CuPd(110) on TaC(110) (rock salt structure)
functional: ML-r²SCAN+rVV10
remark: this method failed a lab check
work of separation: 4.0 J/m²

Cd(0001) on MgSiN2(100) (β-NaFeO2 structure)
functional: ML-r²SCAN+rVV10
remark: this method failed a lab check
work of separation: 1.1 J/m²

In(101) on VSi-ended V3Si(001) (A15 structure)
functional: ML-r²SCAN+rVV10
remark: this method failed a lab check
work of separation: 2.4 J/m²

nickel(001)/Ti-terminated titanium diboride (0001) (aluminium diboride structure)
functional: ML-r²SCAN+rVV10
remark: this method failed a lab check
work of separation: 5.7 J/m²

gallium(010)/Al2SiO5(101) (andalusite structure)
functional: ML-r²SCAN+rVV10
remark: this method failed a lab check
work of separation: 0.6 J/m²

sodium(110)/yttrium disilicate (110) (thortveitite structure)
functional: ML-r²SCAN+rVV10
remark: this method failed a lab check
work of separation: 0.5 J/m²

bismuth(0001)/lanthanum oxychloride (001) (matlockite structure)
functional: ML-r²SCAN+rVV10
remark: this method failed a lab check
work of separation: 0.2 J/m²

copper(111)/strontium oxide (001) (rock salt structure)
functional: ML-r²SCAN+rVV10
remark: this method failed a lab check
work of separation: 0.9 J/m²

cobalt aluminide (110)/pentatitanium trisilicide (10−10) (Mn5Si3 structure)
functional: ML-r²SCAN+rVV10
remark: this method failed a lab check
work of separation: 3.8 J/m²

rhodium(001)/barium tungstate (101) (scheelite structure)
functional: ML-r²SCAN+rVV10
remark: this method failed a lab check
work of separation: 0.8 J/m²

aluminum(111)/tellurium dioxide (101) (paratellurite structure)
functional: ML-r²SCAN+rVV10
remark: this method failed a lab check
work of separation: 2.1 J/m²

titanium nitride (001)/dinickel silicide (210) (Co2Si structure)
functional: ML-r²SCAN+rVV10
remark: this method failed a lab check
work of separation: 2.0 J/m²

beryllium(0001)/Ti-terminated Ti2SC(0001) (211 MAX structure)
functional: ML-r²SCAN+rVV10
remark: this method failed a lab check
work of separation: 4.3 J/m²

osmium(0001)/scandium phosphate (100) (zircon structure)
functional: ML-r²SCAN+rVV10
remark: this method failed a lab check
work of separation: 0.9 J/m²

AgMg(110)/yttrium orthosilicate (001) (X2 oxyorthosilicate structure)
functional: ML-r²SCAN+rVV10
remark: this method failed a lab check
work of separation: 1.1 J/m²

cadmium(0001)/BaO-terminated barium zirconate (001) (cubic perovskite structure)
functional: ML-r²SCAN+rVV10
remark: this method failed a lab check
work of separation: 0.6 J/m²

cobalt(0001)/strontium stannate (001) (orthorhombic perovskite structure)
functional: ML-r²SCAN+rVV10
remark: this method failed a lab check
work of separation: 2.0 J/m²

Ba(110) on Pt2Si(112) (ThH2 structure)
functional: ML-r²SCAN+rVV10
remark: this method failed a lab check
work of separation: 2.5 J/m²

ruthenium aluminide (110)/yttrium orthosilicate (001) (X2 oxyorthosilicate structure)
functional: ML-r²SCAN+rVV10
remark: this method failed a lab check
work of separation: 1.1 J/m²

potassium(110)/O-terminated PdCoO2(0001) (delafossite structure)
functional: ML-r²SCAN+rVV10
remark: this method failed a lab check
work of separation: 2.0 J/m²

cobalt aluminide (110)/scandium diboride (10−11) (aluminium diboride structure)
functional: ML-r²SCAN+rVV10
remark: this method failed a lab check
work of separation: 3.3 J/m²

gallium(010)/S-terminated Ti2SC(0001) (211 MAX structure)
functional: ML-r²SCAN+rVV10
remark: this method failed a lab check
work of separation: 1.5 J/m²

Pd(001) on RuO2(110) (rutile structure)
functional: ML-r²SCAN+rVV10
remark: this method failed a lab check
work of separation: 2.0 J/m²

aluminum(111)/silica(111) (α-cristobalite structure)
functional: ML-r²SCAN+rVV10
remark: this method failed a lab check
work of separation: 0.6 J/m²

osmium(0001)/sodium chloride (001) (rock salt structure)
functional: ML-r²SCAN+rVV10
remark: this method failed a lab check
work of separation: 0.4 J/m²

cobalt aluminide (110)/silicon nitride (10−10) (α-silicon nitride structure)
functional: ML-r²SCAN+rVV10
remark: this method failed a lab check
work of separation: 2.4 J/m²

lead(111)/osmium diboride (210) (ruthenium diboride structure)
functional: ML-r²SCAN+rVV10
remark: this method failed a lab check
work of separation: 1.6 J/m²

Al(001) on RhSi(001) (FeSi structure)
functional: ML-r²SCAN+rVV10
remark: this method failed a lab check
work of separation: 2.4 J/m²

strontium(111)/Ti-terminated pentatitanium trisilicide (0001) (Mn5Si3 structure)
functional: ML-r²SCAN+rVV10
remark: this method failed a lab check
work of separation: 1.6 J/m²

NiAl(110) on Ta-ended Ta2B(001) (CuAl2 structure)
functional: ML-r²SCAN+rVV10
remark: this method failed a lab check
work of separation: 4.2 J/m²

tin(100)/tantalum pentoxide (111) (B-type pentoxide structure)
functional: ML-r²SCAN+rVV10
remark: this method failed a lab check
work of separation: 0.4 J/m²

magnesium(0001)/lanthanum scandate (010) (orthorhombic perovskite structure)
functional: ML-r²SCAN+rVV10
remark: this method failed a lab check
work of separation: 1.4 J/m²